Provenance: each value below was estimated by a machine-learned model emulating the named method, and none was calculated or measured. Some random noise has been added.

When a defect pair in ZnO (P63mc) with an interstitial Li atom next to the Bi_O substitutional defect is treated with ML-predicted HSE06, the pair stabilization energy (energy saved by combining two neutral defects into a neutral complex) is 1.1 eV.
As for the Cd-on-Zr substitution and Bi on the Zr sublattice in adjacent positions in the monoclinic ZrO2 lattice, the pair binding energy (neutral charge states, negative if unbound) with ML-predicted HSE06 comes out at 3.55 eV.
ML-predicted HSE06 puts the pair binding energy (neutral charge states, negative if unbound) for the 1NN complex of Sn occupying one Cd site with the Cu_i defect in CdTe at about 0.46 eV.
For a single Li interstitial and a vacant Ga site side by side in zinc-blende GaSb, the ML-predicted HSE06 pair binding strength (energy by which the neutral pair lies below its separate neutral constituents) is 1.6 eV.
System: an extra Zr atom between lattice sites bound to a vacant site bordered by one N in substitutional positions in silicon; functional: ML-predicted HSE06; attachment energy (one extra neutral interstitial joining a neutral cluster, positive if bound): 3.9 eV.
Next is one Zr atom in an interstitial position placed at the Pb (fcc)-on-SiGe(001) interface (remark: an idealized interface), where ML-predicted r2SCAN puts the dopant segregation energy (best interface site relative to the semiconductor interior, negative if the interface is preferred) at -1.7 eV.
ML-predicted HSE06 predicts the binding energy for La at a site normally held by Al paired with the Te-on-As substitution at nearest-neighbour distance in zinc-blende AlAs (remark: all defects neutral) to be about 1.0 eV.
The ML-predicted HSE06 result for the interstitial detachment energy (cost of moving the added interstitial far from the cluster, all species neutral) of interstitial Mo held at the dopant-decorated vacancy SV in silicon is about 2.8 eV.
Question: For TiN(001) in contact with FeB-type TiSi(210) across an interface containing a sheet density of 7.2e14 S atoms per cm² (remark: not checked against measurements), what is the film-substrate work of separation (including relaxation, with the impurity remaining on the surface where it is more stable) in ML-predicted r2SCAN? Answer: 0.80 J/m².
The dopant segregation energy (best interface site relative to the semiconductor interior, negative if the interface is preferred) for an interface between Sc3Si5 and Si(001) containing a single F interstitial (remark: an idealized interface), according to ML-predicted r2SCAN, is -1.4 eV.
For the interface segregation energy (referenced to the dopant inside the semiconductor, negative if the best interface site attracts it) for P substituting for Ge sitting between the CaSi film and the Ge(110) surface (remark: an idealized interface), the ML-predicted r2SCAN value is -0.93 eV.
For the nearest-neighbour configuration of the Ag_Ge substitutional defect and substitutional Zr on the Ge site in SiGe, ordered as zinc blende (the real alloy is random), the complex binding energy (sum of the two neutral formation energies minus that of the neutral pair) expected from ML-predicted HSE06 is 0.7 eV.
Using ML-predicted HSE06, we find that the neutral-state binding energy for a pair of adjacent defects in 3C-SiC comprising the W interstitial and substitutional N on the C site is about 1.0 eV.
The short answer is that the ML-predicted HSE06 neutral-pair binding energy for Mg substituting for Hf adjacent to an extra Au atom between lattice sites in Hf0.5Zr0.5O2 in hafnia's polar orthorhombic form, with Hf and Zr in alternate (001) planes is 3.0 eV.
The ML-predicted HSE06 data give the defect-pair binding energy (all species neutral, positive for attraction) for a complex of substitutional As on the S site and an extra Fe atom on the monolayer at nearest-neighbour separation in monolayer MoS2 as about 1.8 eV.
